Estimates, from a fitted model

Columns: ML-estimated bandgap [electronvolts]; ML-estimated Debye temperature θ_D [K]; ML-estimated polycrystalline Young's modulus [GPa]; ML-estimated thermal conductivity λ [W/(m K)]
Tb4TiS4O4 = 0.97 340 127 1.69
Mn0.96Co0.04O = 3.72 500 142 6.1
In0.63Ga0.37P = 1.80 340 100 14.3
Si2PdC2 = 1.34 610 270 23.5
BiAl3La4O12 = 3.99 470 215 2.97
Re0.07Mo0.93O3 = 2.34 370 85 4.57
YBi2Cl0.92N0.08O4 = 2.43 290 95 1.62
Ba6Ti5O16 [I4/mmm] = 3.28 400 174 2.63